formula & symmetry & system & theory & remark & result \\
\hline
monoclinic Sr$_2$CeMnO$_6$ & P2$_1$/c & at T = 300 K & ML-r²SCAN+U & - & lattice thermal conductivity along the c axis 3.12 W/m-K \\
hexagonal BaReH$_9$ & P6$_3$/mmc & - & ML-r²SCAN+SOC & - & conduction band spin-splitting energy 0.0 meV \\
monoclinic Sc$_6$Pt$_2$O & C2/m & - & ML-r2SCAN & - & product of resistivity and electron mean free path along the least favourable axis 35.1 ×10⁻¹⁶ Ω m² \\
monoclinic ZrAlGe$_3$ & P2/m & - & ML-r2SCAN & - & bulk-to-shear modulus ratio 1.67 \\
trigonal Y$_4$Ta$_3$Ru & P$\bar{3}$m1 & - & ML-r2SCAN & - & atomic volume 23.9 A^3/atom \\
tetragonal SrY$_2$AlC & P4/mmm & - & ML-r2SCAN & - & highest plasma frequency ω$_p$ in any direction 2.76 eV \\
tetragonal Zn$_3$Cu$_3$SbPd$_5$ & P4/mmm & - & ML-r2SCAN & - & imaginary permittivity ε″ at 633 nm 13.8 \\
Pm-3m CoAl(100) on Fd-3m ZnRh2O4(100) & - & - & ML-r²SCAN+rVV10 & - & shortest nearest-neighbor distance across the interface 1.78 Å \\
monoclinic KAgTmF$_5$ & P2$_1$/c & - & ML-r2SCAN & 4f levels left out & estimated change in band gap per unit volumetric strain 0.02 eV \\
film of monoclinic Sb$_2$AsS$_2$(20$\bar{1}$) on β-NaN$_3$(01$\bar{1}$2) & - & - & ML-r²SCAN+rVV10 with HSE06 band edges & - & CBO (Sb$_2$AsS$_2$ − NaN$_3$) -2.97 eV \\
LaAgO2 & R-3m & - & ML-r²SCAN shifted to the HSE06 gap+SOC & - & ordinary-ray index of refraction at a wavelength of 589 nm 2.16 \\
tetragonal ScTa$_2$Cu$_2$Ni$_2$Pd$_{13}$ & P4/mmm & - & ML-r2SCAN & - & minimum unscreened plasma energy over polarizations 2.52 eV \\